ML estimates for known or invented materials.

We ran ML-r2SCAN+U on rhombohedral MgZn₄O₈ [R3̄m] and found that its shear modulus is 53 GPa.

We ran ML-r2SCAN meta-GGA on monoclinic Li₈Y₄Ni₃Pt₉ [Pc] and found that its shear modulus is 38.1 GPa.

We ran ML-r2SCAN, from the Fermi surface on orthorhombic Ba₂Sn₅V₃Te₁₁N [Amm2] and found that its mean plasma frequency is 1.08 eV.

We ran ML-r2SCAN+rVV10 on the (101) facet of triclinic HfF₄·3H₂O [P1̄] and found that its ionization energy is 8.59 eV.

We ran ML-r2SCAN+rVV10 on monolayer MoSi2N4 on VTe2 and found that its unrelaxed work of separation is 0.29 J/m².

When ZrRu on diamond(001) is calculated with ML-r2SCAN meta-GGA, the interface energy is 3.46 J/m².

When Sc_Ir in trigonal LiBaIrF₆ [P3̄1c] is calculated with ML-r2SCAN with HSE06 band edges (remark: further charges may be stable), the transition level above valence band (+1/0) is 0.73 eV.

When the (011) surface of CaAl2Te4 [Cccm] is calculated with ML-r2SCAN+rVV10, the ionization energy is 5.95 eV.

We ran ML-r2SCAN meta-GGA on monoclinic NaAlSe₂ [C2/c] and found that its mean electron effective mass is 0.250 m_e.

We ran ML-r2SCAN meta-GGA on the (116) facet of tetragonal Ag₂Ru₅Au₆O₂₂ [I4̄m2] and found that its work function is 6.11 eV.

We ran ML-HSE06 + spin-orbit coupling on InAs0.75P0.25/In0.4375Al0.5625As on InP(001) (remark: this method failed a lab check) and found that its hole barrier from the first layer into the second is 0.30 eV.

We ran ML-r2SCANh on cubic Na₃YO₃ [Pm3̄m] (remark: without LO-TO splitting) and found that its highest zone-center phonon frequency is 423 cm-1.

We ran ML-r2SCAN+rVV10 on a learned potential's paths on Se migration by the vacancy mechanism in SrSe [Fm-3m] (charge: -2, path: the easiest) and found that its migration barrier is 1.84 eV.

When the (010) surface of La3Bi7 [Cmmm] is calculated with ML-r2SCAN+rVV10, the work function is 4.06 eV.

We ran ML-r2SCAN+rVV10 on Li3BiTe [I4/mmm] and found that its shear modulus is 18.5 GPa.

When amorphous Ge18S16Nb13Te53 is calculated with ML-r2SCAN with HSE06's shift (remark: a learned potential made the glass; this method failed a lab check), the estimated Tauc gap is 0.79 eV.